# Machine-learning estimates

When InGa₃N₄ in Pmc2₁ is calculated with ML-r2SCAN, the mean electron mass is 0.15 electron masses.

When KPbCeCl₆ in P3̄1c is calculated with ML-r²SCAN+U+rVV10, the mean electron mass is 48 electron masses.

When Ca₂₆MgF₅₄ in Fm3̄m is calculated with ML-r2SCAN, the mean electron mass is 0.6 electron masses.

We ran ML-r2SCAN on Ba₅Bi₁₇O₂₃(TaO₄)₅ in Cm and found that its mean electron mass is 0.7 electron masses.

When BaSr₂MgSe₄ in Cmcm is calculated with ML-r²SCAN+rVV10, the mean electron mass is 0.5 electron masses.

We ran ML-r²SCAN+U on ZrVO₄ in C2/m and found that its mean electron mass is 6 electron masses.

We ran ML-r²SCAN+rVV10 on RbBi4O6Br in P6/mmm and found that its mean electron mass is 0.4 electron masses.

We ran ML-r2SCAN on MgZnTiO4 in Imma and found that its mean electron mass is 1.1 electron masses.

We ran ML-r2SCAN on CaAu2F8 in I-4 and found that its mean electron mass is 7 electron masses.

We ran ML-r²SCAN+rVV10 on KCrZrS₄ in Pm and found that its mean electron mass is 1.0 electron masses.

We ran ML-r²SCAN+rVV10 on Li₆CdTe₄ in Pm and found that its mean electron mass is 0.4 electron masses.

We ran ML-r2SCAN on RbYLuO₅ in P1 and found that its mean electron mass is 6 electron masses.

When TlCu2O2 in Imma is calculated with ML-r²SCAN+U, the mean electron mass is 1.6 electron masses.

We ran ML-r²SCAN+U on Fr₃NaU₂Cl₁₂ in C2/c and found that its mean electron mass is 21 electron masses.

When TlSbTeO6 in Imma is calculated with ML-r2SCAN, the mean electron mass is 0.5 electron masses.

When BaTb₂H₈ in Immm is calculated with ML-r2SCAN, the mean electron mass is 0.8 electron masses.

We ran ML-r2SCAN on VFe₃O₈ in P2₁/c and found that its mean electron mass is 2.4 electron masses.

When Ag8SCl6 in R-3 is calculated with ML-r2SCAN, the mean electron mass is 0.3 electron masses.

We ran ML-r²SCAN+rVV10 on TlSnF₃ in Cm and found that its mean electron mass is 0.8 electron masses.

When Cu₂CdHfS₄ in P4̄2m is calculated with ML-r2SCAN, the mean electron mass is 0.4 electron masses.

When BiIn₇Se₂₀ in Cm is calculated with ML-r²SCAN+rVV10, the mean electron mass is 0.4 electron masses.

When K4Ca4Ta2CuTe9S3 in P-1 is calculated with ML-r²SCAN+rVV10, the mean electron mass is 3 electron masses.

When SrZn₂O(TeO₃)₂ in R32 is calculated with ML-r2SCAN, the mean electron mass is 1.7 electron masses.

We ran ML-r²SCAN+U on Ba₂WO₂N₂ in Pnma and found that its mean electron mass is 1.2 electron masses.